Estimates, from a fitted model

ML-estimated smallest direct gap [eV]:
Li2Sb4O11 | 3.72
P4RuGe4 | 1.63
CaP2 | 1.56
SrB12 | 1.16
SrTbLiSe3 (Pnma) | 2.91
TlFe6Cu3S12 | 0.57
K2AgBiBr2.1I3.9 | 2.29
Sr3Ag2Sn2Se8 | 1.81
GaC3NTeSCl5 | 3.75
AuPTe0.98Se0.02 | 0.80
EuZn3P3 | 1.36
RbCdAsS4 | 3.13
Pb0.5Sr0.5Ti0.99Mn0.01O3 | 3.51
Ga0.86Fe1.14O3 | 2.68
Dy2SnTe5 | 0.58
NaH10B2N2O | 6.92
LiTiAgTeS2 | 0.95
ScS13 | 2.74
NaCd1.04Sn0.96O4 | 3.25
TlAsAuS3 | 1.81
Na2Ge2Pd | 0.99